Formula  Theory  Remark  Conduction band lineup (second layer measured from the first layer) [eV]
AgTaxNb1−xO3 (x = 0.5)/SrZrO3 heterostructure grown on SrZr0.5Hf0.5O3(001)  an ML model of a dielectric-dependent hybrid+SOC  this method failed a lab check  2.14
β-Al0.75In0.5Ga0.75O3/β-(AlxGa1−x)2O3 (x = 0.75) heterostructure grown on β-Ga2O3(010)  an ML model of a dielectric-dependent hybrid+SOC  this method failed a lab check  1.52
SrZrO3/YInO3 heterostructure grown on PbSnO3(001)  an ML model of a dielectric-dependent hybrid+SOC  this method failed a lab check  -0.51
KTaO3/PbSnO3 heterostructure grown on Ba0.5Pb0.5SnO3(001)  an ML model of a dielectric-dependent hybrid+SOC  this method failed a lab check  -0.12